A fitted model's guesses for known or invented materials (not calculations)

When a Gd2BiO2(001) contact to FeSe2(010) is calculated with ML-r²SCAN+rVV10 with HSE06 band edges (remark: this method failed a lab check; 4f levels left out), the E_F − E_v at the interface is 0.6 eV.
We ran ML-r²SCAN+U shifted to the HSE06 gap on monoclinic Mn3Y2Sb3Po14 [C2, no. 5] and found that its refractive index in the long-wavelength limit is 4.6.
When rhombohedral In4CaCs15O9F11 [R3m, no. 160] is calculated with ML-HSE06 hybrid DFT, the estimated band gap with SOC is 3.8 eV.
We ran ML-r²SCAN+U shifted to the HSE06 gap on monoclinic NaRbFePO4F [C2, no. 5] and found that its refractive index in the long-wavelength limit is 1.6.
When orthorhombic SnK2As2 [Cmcm, no. 63] is calculated with ML-r²SCAN, of the electrons alone, at long wavelengths, the index of refraction is 2.6.
We ran ML-r²SCAN+rVV10 on SrFeB [P4/nmm] and found that its ρλ is 29 ×10⁻¹⁶ Ω m².
We ran ML-r²SCAN with spin–orbit coupling on trigonal Sc2H2IBr3 [P3m1, no. 156] and found that its CB spin splitting is 4 meV.
We ran ML-r2SCAN meta-GGA on tetragonal Pb3Ni3FeTi4P [P4/nmm, no. 129] and found that its spin polarization ratio at the Fermi energy (absolute value) is 1 %.